# ML estimates (not simulated directly)

Task: estimate the ML-GW (G0W0@r2SCAN) result for the titanium tin oxide Ti$_{7}$SnO$_{16}$ in P1.
Answer: predicted band gap 4.04 eV

Q: What does ML-HSE06 give for the lithium uranium iodide LiUI$_{6}$ in P$\bar{3}$1m?
A: The predicted band gap is 1.77 eV.

Task: estimate the ML-HSE06 result for the magnesium gallium oxide MgGa$_{2}$O$_{4}$ in Pnma.
Answer: predicted band gap 4.96 eV

Q: What does ML-HSE06+D3 give for In2Te3Pb in P-1?
A: The predicted band gap is 1.01 eV.

Task: estimate the ML-HSE06 result for Pt$_{3}$Zn$_{2}$Ca$_{6}$Se$_{4}$O$_{22}$ in P1.
Answer: predicted band gap 3.51 eV

Q: What does ML-HSE06 give for the yttrium gallium sulfide Y$_{6}$Ga$_{2}$S$_{3}$ in C2/m?
A: The predicted band gap is 0.00 eV.

Task: estimate the ML-HSE06 result for the lithium strontium cobalt sulfide Li$_{2}$SrCoS$_{4}$ in I$\bar{4}$2m.
Answer: predicted band gap 1.04 eV

Task: estimate the ML-HSE06 result for the magnesium vanadium cobalt antimonide MgV$_{2}$Co$_{3}$Sb$_{3}$ in Imm2.
Answer: predicted band gap 1.25 eV

Task: estimate the ML-HSE06 result for SnGaCr$_{4}$CsTe$_{9}$ in Pmn2$_{1}$.
Answer: predicted band gap 0.17 eV

Q: What does ML-HSE06 give for olivine-type TbNaGeO$_{4}$ (remark: 4f levels left out)?
A: The predicted band gap is 5.50 eV.

Q: What does ML-HSE06 give for P$_{15}$H$_{13}$AtN$_{2}$O$_{3}$ in P$\bar{1}$?
A: The predicted band gap is 2.56 eV.

Q: What does ML-HSE06 give for Tl$_{4}$TeSeO$_{6}$ in P1?
A: The predicted band gap is 2.95 eV.